Machine-learning estimates, not calculations

The complex formed by a Re-on-Hf substitution and a N-on-O substitution in m-hafnia was studied in surrogate HSE, where its E_bind (N_O⁻¹ + Re_Hf⁻¹ → (N_O–Re_Hf)⁻², energy cost of separating the pair) equals 0 eV.
The complex formed by an I-on-O substitution and an Ag-on-Al substitution in theta-aluminum oxide was studied in ML-HSE, where its E_bind (Ag_Al⁰ + I_O⁺¹ → (Ag_Al–I_O)⁺¹, energy cost of separating the pair) equals 2.03 eV.
Within surrogate HSE, the complex formed by a S-on-Ge substitution and a Lu-on-Ge substitution in zinc blende Si0.5Ge0.5 (ordered alloy) is found to have an E_bind (Lu_Ge⁻¹ + S_Ge⁺¹ → (Lu_Ge–S_Ge)⁰, energy cost of separating the pair) of 0.77 eV.
Within ML-estimated HSE, the complex formed by a missing Si atom and a Lu-on-Si substitution in α-quartz silica is found to have an E_bind (neutral pair from neutral constituents, energy cost of separating the pair) of 3.47 eV.
C on Si's site next to interstitial Cu in 4H-SiC (P63mc) was studied in ML-estimated HSE, where its E_bind (C_Si⁰ + Cu_i⁺¹ → (C_Si–Cu_i)⁺¹, energy cost of separating the pair) equals 0.79 eV.
Within ML-HSE, the complex formed by a La-on-B substitution and an As-on-B substitution in c-boron nitride is found to have an E_bind (n-type limit, EF = Ec, energy cost of separating the pair) of 0.87 eV.
The complex formed by a Re-on-Si substitution and a Na-on-Si substitution in β-silicon nitride was studied in ML-predicted HSE, where its E_bind (Na_Si⁻³ + Re_Si⁻¹ → (Na_Si–Re_Si)⁻⁴, energy cost of separating the pair) equals -1.09 eV.
Within estimated HSE, the complex formed by Be in an interstitial position and substitutional Si in diamond (carbon) is found to have an E_bind (neutral pair from neutral constituents, energy cost of separating the pair) of 0.08 eV.
The complex formed by substitutional S and substitutional P in germanium-I was studied in ML-predicted HSE, where its E_bind (P_Ge⁺¹ + S_Ge⁰ → (P_Ge–S_Ge)⁺¹, energy cost of separating the pair) equals 0.92 eV.
Within ML-HSE, the complex formed by a Sr-on-In substitution and a Li-on-Zn substitution in IGZO (InGaZnO4) (P2/m, monoclinic) (ordered alloy) is found to have an E_bind (Li_Zn⁻¹ + Sr_In⁻¹ → (Li_Zn–Sr_In)⁻², energy cost of separating the pair) of -0.34 eV.
The complex formed by a Fe-on-Ga substitution and a Cu-on-Ga substitution in wurtzite gallium nitride was studied in estimated HSE, where its E_bind (Cu_Ga⁰ + Fe_Ga⁰ → (Cu_Ga–Fe_Ga)⁰, energy cost of separating the pair) equals 0.29 eV.
Within estimated HSE, B on In's site next to P on In's site in zinc-blende InP (F-43m) is found to have an E_bind (EF = Ev + Eg/2, energy cost of separating the pair) of 0.02 eV.
Within ML-predicted HSE, the complex formed by a Si self-interstitial and a Si self-interstitial in diamond cubic silicon (Fd-3m, cubic) is found to have an E_bind (neutral pair from neutral constituents, energy cost of separating the pair) of 3.64 eV.
B on Mo's site next to La on Mo's site in 2H-MoS2 (P63/mmc) was studied in surrogate HSE, where its E_bind (B_Mo⁰ + La_Mo⁰ → (B_Mo–La_Mo)⁰, energy cost of separating the pair) equals 1.78 eV.
Within surrogate HSE, the complex formed by a P-on-Si substitution and a Cl-on-N substitution in sinoite (disilicon dinitride oxide) is found to have an E_bind (EF = Ev + Eg/2, energy cost of separating the pair) of 1.01 eV.
The complex formed by Na in an interstitial position and Li in an interstitial position in monoclinic gallium(III) oxide was studied in ML-estimated HSE, where its E_bind (Li_i⁺¹ + Na_i⁺¹ → (Li_i–Na_i)⁺², energy cost of separating the pair) equals -0.19 eV.
Within ML-estimated HSE, the complex formed by a Mn-on-Zr substitution and a La-on-Zr substitution in monoclinic zirconium dioxide (P21/c, monoclinic) is found to have an E_bind (EF = Ev + Eg/2, energy cost of separating the pair) of 0.18 eV.
Within estimated HSE, the complex formed by a W-on-Ga substitution and an In-on-Ga substitution in zinc blende gallium arsenide is found to have an E_bind (In_Ga⁰ + W_Ga⁺² → (In_Ga–W_Ga)⁺², energy cost of separating the pair) of 0 eV.
Within ML-predicted HSE, P on Al's site next to interstitial H in wurtzite AlN (P63mc) is found to have an E_bind (P_Al⁻² + H_i⁻¹ → (P_Al–H_i)⁻³, energy cost of separating the pair) of 0.09 eV.
Zr on In's site next to interstitial Ni in CuAu-I ordered InGaAs2 (P-4m2) (an ordered alloy) was studied in estimated HSE, where its E_bind (Zr_In⁺¹ + Ni_i⁰ → (Zr_In–Ni_i)⁺¹, energy cost of separating the pair) equals 0.12 eV.
The complex formed by a Si-on-Ga substitution and a Cu-on-Ga substitution in zinc blende gallium phosphide (F-43m, cubic) was studied in estimated HSE, where its E_bind (neutral pair from neutral constituents, energy cost of separating the pair) equals 2.48 eV.
Within estimated HSE, the complex formed by a Ca-on-Mg substitution and an Al-on-Mg substitution in magnesium oxide (MgO) (Fm-3m, cubic) is found to have an E_bind (Al_Mg⁺¹ + Ca_Mg⁰ → (Al_Mg–Ca_Mg)⁺¹, energy cost of separating the pair) of 0 eV.
Within ML-HSE, the complex formed by a Mg-on-In substitution and a Fe-on-In substitution in bixbyite indium(III) oxide is found to have an E_bind (Fe_In⁺¹ + Mg_In⁰ → (Fe_In–Mg_In)⁺¹, energy cost of separating the pair) of 0.42 eV.
The complex formed by a Zn-on-Al substitution and a Si-on-Al substitution in zinc blende aluminum arsenide (F-43m, cubic) was studied in ML-predicted HSE, where its E_bind (Si_Al⁺¹ + Zn_Al⁻¹ → (Si_Al–Zn_Al)⁰, energy cost of separating the pair) equals 0.38 eV.
Within surrogate HSE, the complex formed by F in an interstitial position and a Sc-on-Zr substitution in ordered Hf0.5Zr0.5O2 (Pc, monoclinic) (ordered alloy) is found to have an E_bind (Sc_Zr⁰ + F_i⁰ → (Sc_Zr–F_i)⁰, energy cost of separating the pair) of 0.97 eV.
Within ML-estimated HSE, the complex formed by a Ti-on-Sn substitution and a Sb-on-Sn substitution in rutile tin dioxide (P42/mnm, tetragonal) is found to have an E_bind (neutral pair from neutral constituents, energy cost of separating the pair) of 0.08 eV.
Cd on Zr's site next to Fe on Zr's site in ZrSiO4 (I41/amd) was studied in ML-HSE, where its E_bind (Cd_Zr⁻² + Fe_Zr⁻² → (Cd_Zr–Fe_Zr)⁻⁴, energy cost of separating the pair) equals -1.13 eV.
Within ML-estimated HSE, the complex formed by a missing O atom and a Hf-on-Zn substitution in wurtzite zinc oxide is found to have an E_bind (Hf_Zn⁺² + v_O⁰ → (Hf_Zn–v_O)⁺², energy cost of separating the pair) of -0.36 eV.
The complex formed by an Y-on-Sn substitution and a Be-on-Sn substitution in alpha-tin monoxide (P4/nmm, tetragonal) was studied in estimated HSE, where its E_bind (neutral pair from neutral constituents, energy cost of separating the pair) equals 0.64 eV.